# Machine-learning estimates for materials that may not exist (not first-principles results)

Calculations on monoclinic Sr6OSe5 in C2/m with ML-HSE06 yield an optical permittivity ε_opt of 4.47.